All values below are estimates from a machine-learned model of what the named method would give, not calculations or measurements. Some random noise has been added.

Within the estimated HSE06 approximation, the pairing energy (isolated neutral defects minus neutral pair, positive if bound) for a defect pair in Ge with the Nb_i defect next to the Hf-on-Ge substitution takes the value 1.3 eV.
For reference, the estimated HSE06 binding energy (drop in energy from two distant neutral defects to one neutral pair) for the first-neighbour pair formed by the Ru-on-Ge substitution and interstitial Ti in Ge is 1.60 eV.
For the defect-defect binding energy of Ta at a site normally held by Si next to substitutional Cr in Si (Fd-3m) (remark: all defects neutral), estimated HSE06 yields 3.04 eV.
Note that the estimated HSE06 pair binding energy (neutral charge states, negative if unbound) for the nearest-neighbour configuration of one W atom in place of a host Si atom and Pt on a host lattice site in Si is about 1.0 eV.
Q: What is the estimated HSE06 defect-pair binding energy for a single Li interstitial as a nearest neighbour of the Ru_Si substitutional defect in SiGe, ordered as zinc blende (the real alloy is random) (remark: all defects neutral)? A: 1.1 eV.
For the vacancy-centred Sb2C2V cluster in Si, the estimated HSE06 full dissociation energy (cost of separating the cluster into a vacancy and individual dopants, all neutral) is about 3.92 eV.
This section concerns Pd substituting for Si directly beside one Li atom in place of a host Si atom in silicon, whose pair stabilization energy (energy saved by combining two neutral defects into a neutral complex) in estimated HSE06 is 1.3 eV.
For the defect-pair binding energy for the nearest-neighbour pair of Al at a site normally held by Si and one Zr atom in an interstitial position in silicon (remark: all defects neutral), the estimated HSE06 value is 1.87 eV.
At the estimated HSE06 level, the stepwise interstitial binding energy for Si containing interstitial Ni attached to a vacancy with four Sn on neighbouring lattice sites (remark: all defects neutral) is about 1.21 eV.
Evaluating the pair binding strength (energy by which the neutral pair lies below its separate neutral constituents) for an extra Ta atom between lattice sites and an interstitial vanadium atom in adjacent positions in the SiGe (F-43m) lattice with estimated HSE06 gives 1.2 eV.
For Ca on a host lattice site and one Mn atom in place of a host Si atom side by side in silicon, the neutral-pair binding energy (positive when the pair is more stable than its separate neutral parts) at the estimated HSE06 level of theory is about 2.0 eV.
[estimated HSE06] The full dissociation energy (cost of separating the cluster into a vacancy and individual dopants, all neutral) for a cluster of three As and one In substituted next to a vacancy in Ge (Fd-3m) is 5.3 eV.
Evaluating the binding energy (cost of moving the two defects far apart, all species neutral) for the Fe interstitial and Ba at a site normally held by Si in adjacent positions in the SiGe, ordered as zinc blende (the real alloy is random) lattice with estimated HSE06 gives 2.0 eV.
Next is the 1NN complex of a single O atom replacing Si with interstitial vanadium in SiGe (F-43m), where estimated HSE06 puts the binding energy (cost of moving the two defects far apart, all species neutral) at about 2.8 eV.
For the B-on-Si substitution next to Sc substituting for Ge in SiGe (F-43m), the pair stabilization energy (energy saved by combining two neutral defects into a neutral complex) expected from estimated HSE06 is 1.2 eV.
The estimated HSE06 prediction for the neutral-pair binding energy of Te on the Ge sublattice adjacent to interstitial Zr in Ge is 0.6 eV.
The defect-pair binding energy obtained with estimated HSE06 for Y on a host lattice site as a nearest neighbour of substitutional P in Si (Fd-3m) (remark: all defects neutral) is about 2.43 eV.
In estimated HSE06, the overall cluster binding energy (all species neutral, positive when more stable than the fully separated parts) associated with the SnTe2V complex in Si is about 6.6 eV.
